Surrogate-model predictions

According to ML-estimated DFT-HSE06, substitutional Pd next to vanadium at an interstitial site in diamond cubic silicon [Fd-3m] has an E_bind (Pd_{Si}^{×} + vanadium_{i}^{••} → (Pd_{Si}-vanadium_{i})^{••}, positive = bound) of 0.86 eV.
According to estimated DFT-HSE06, an Al dopant on a Mo site next to a Re dopant on a Mo site (Al_{Mo}–Re_{Mo}) in 2H-molybdenum disulphide has an E_bind (Al_{Mo}′′ + Re_{Mo}^{•} → (Al_{Mo}-Re_{Mo})′, positive = bound) of 0.85 eV.
According to surrogate DFT-HSE06, interstitial Co next to interstitial F in CuAu-I ordered InGaAs2 [P-4m2] (an ordered alloy) (remark: shallow levels aren't counted) has a (+1/0) CTL above the VBM of 0.32 eV.
According to estimated DFT-HSE06, Ga on O's site next to Sc on Zr's site in HfZrO4 [Pc] (an ordered alloy) has an E_bind (Ga_{O}^{×} + Sc_{Zr}′ → (Ga_{O}-Sc_{Zr})′, positive = bound) of 0.34 eV.
At the ML-predicted DFT-HSE06 level, interstitial Be next to interstitial Cu in α-Al2O3 [R-3c] shows an E_bind (Be_{i}^{••} + Cu_{i}^{•} → (Be_{i}-Cu_{i})^{•••}, positive = bound) of -0.4 eV.
At the ML-predicted DFT-HSE06 level, Co migration by the interstitial mechanism in SiC [P63mc] (4H, charge +1) shows a migration barrier of 2.23 eV.
According to ML-estimated DFT-HSE06, a C dopant on an O site next to a Ni dopant on a Hf site (C_{O}–Ni_{Hf}) in baddeleyite-type hafnia has an E_bind (C_{O}^{•} + Ni_{Hf}′′ → (C_{O}-Ni_{Hf})′, positive = bound) of 2.19 eV.
According to ML-DFT-HSE06, an As dopant on a Ti site next to an Y dopant on a Ti site (As_{Ti}–Y_{Ti}) in anatase (titania) has an E_bind (neutral pair from neutral constituents, positive = bound) of 2.82 eV.
At the ML-estimated DFT-HSE06 level, interstitial Be next to interstitial Co in cubic Sc2O3 [Ia-3] shows an E_bind (Fermi level in the middle of the gap, positive = bound) of -0.26 eV.
At the ML-predicted DFT-r2SCAN level, vacancy-assisted diffusion of substitutional Mn on Si sites in C54 titanium disilicide shows a migration barrier of 1.19 eV.
According to ML-DFT-HSE06, Zr on Ga's site next to interstitial F in zinc-blende GaAs [F-43m] has an E_bind (Fermi level at the conduction band minimum, positive = bound) of 0.68 eV.
According to surrogate DFT-HSE06, substitutional Be next to substitutional Be (Be_{Ge}–Be_{Ge}) in germanium-I has an E_bind (Be_{Ge}′′ + Be_{Ge}′′ + 3 h⁺ → (Be_{Ge}-Be_{Ge})′, positive = bound) of -0.5 eV.
At the surrogate DFT-HSE06 level, C on Ge's site next to interstitial O in rutile GeO2 [P42/mnm] shows an E_bind (C_{Ge}^{•} + O_{i}^{•} → (C_{Ge}-O_{i})^{••}, positive = bound) of 1.46 eV.
According to ML-predicted DFT-HSE06, Ba on Ge's site next to P on Ge's site in zinc-blende SiGe [F-43m] (an ordered alloy) (remark: shallow levels aren't counted) has a (0/-1) CTL above the VBM of 0.7 eV.
According to surrogate DFT-HSE06, a Ga dopant on a Zr site next to an In dopant on a Zr site (Ga_{Zr}–In_{Zr}) in m-zirconium dioxide has an E_bind (neutral pair from neutral constituents, positive = bound) of 1.36 eV.
At the estimated DFT-HSE06 level, an As dopant on a Si site next to a Ge dopant on a Si site (As_{Si}–Ge_{Si}) in beta-silicon nitride shows an E_bind (Fermi level at the conduction band minimum, positive = bound) of -1.63 eV.
According to ML-DFT-HSE06, a F dopant on an O site next to Na at an interstitial site (F_{O}–Na_{i}) in ZrSiO4 (zirconium orthosilicate) [I4_1/amd] has an E_bind (F_{O}^{•} + Na_{i}^{•} → (F_{O}-Na_{i})^{••}, positive = bound) of -0.28 eV.
According to ML-DFT-HSE06, a Si dopant on an O site next to Mn at an interstitial site (Si_{O}–Mn_{i}) in wurtzite zinc(II) oxide [P6_3mc] (remark: shallow levels aren't counted) has a (+1/0) CTL below the CBM of 0.13 eV.
At the surrogate DFT-HSE06 level, a Hf dopant on a Ga site next to a N monovacancy (Hf_{Ga}–V_{N}) in alpha-gallium(III) nitride shows an E_bind (neutral pair from neutral constituents, positive = bound) of 1.17 eV.
According to ML-DFT-HSE06, a Cl dopant on a Te site next to Fe at an interstitial site (Cl_{Te}–Fe_{i}) in zinc-blende cadmium telluride [F-43m] has an E_bind (Cl_{Te}^{•} + Fe_{i}^{×} → (Cl_{Te}-Fe_{i})^{•}, positive = bound) of 0.24 eV.
At the ML-estimated DFT-r2SCAN level, migration of the Pd interstitial in β-gallium(III) oxide (charge state +2) shows a migration barrier of 0.78 eV.
At the ML-DFT-HSE06 level, Ga on Si's site next to Y on Hf's site in HfSiO4 [I41/amd] shows an E_bind (Ga_{Si}^{×} + Y_{Hf}′ → (Ga_{Si}-Y_{Hf})′, positive = bound) of 0.11 eV.
According to ML-predicted DFT-r2SCAN, Sb migration by the interstitial mechanism in C [Fd-3m] (diamond-cubic, charge +3) has a migration barrier of 5.54 eV.
According to ML-DFT-r2SCAN, migration of the P interstitial in bulk 2H-tungsten disulphide (charge state +3) has a migration barrier of 1.57 eV.
At the estimated DFT-HSE06 level, a B dopant on an Al site next to an O dopant on a N site (B_{Al}–O_{N}) in wurtzite aluminum nitride [P6_3mc] (remark: shallow levels aren't counted) shows a (+1/-1) CTL below the CBM of 0.55 eV.
According to surrogate DFT-HSE06, As on Ga's site next to S on P's site in zinc-blende GaP [F-43m] has an E_bind (As_{Ga}^{×} + S_{P}^{•} + 2 e⁻ → (As_{Ga}-S_{P})′, positive = bound) of 0.75 eV.
According to estimated DFT-HSE06, a Ge dopant on a La site next to a Zn dopant on a La site (Ge_{La}–Zn_{La}) in hexagonal lanthana [P-3m1] has an E_bind (Ge_{La}^{•} + Zn_{La}′ → (Ge_{La}-Zn_{La})^{×}, positive = bound) of 0.52 eV.
At the ML-estimated DFT-HSE06 level, a Zr dopant on a Ga site next to an In self-interstitial (Zr_{Ga}–In_{i}) in InGaZnO4 (IGZO) [P2/m] (ordered alloy structure) shows an E_bind (Fermi level in the middle of the gap, positive = bound) of -0.81 eV.
According to ML-DFT-HSE06, Be on B's site next to Ca on B's site in cubic BAs [F-43m] has an E_bind (neutral pair from neutral constituents, positive = bound) of 0.87 eV.
At the ML-estimated DFT-HSE06 level, C on O's site next to interstitial Ni in ceria (CeO2) [Fm-3m] shows an E_bind (neutral pair from neutral constituents, positive = bound) of 1.43 eV.
At the surrogate DFT-HSE06 level, antisite B on the N sublattice next to Li at an interstitial site (B_{N}–Li_{i}) in hexagonal boron nitride shows an E_bind (B_{N}′ + Li_{i}^{•} → (B_{N}-Li_{i})^{×}, positive = bound) of 1.84 eV.
According to surrogate DFT-r2SCAN, vacancy-assisted diffusion of substitutional Au on N sites in WC-type tantalum mononitride has a migration barrier of 4.9 eV.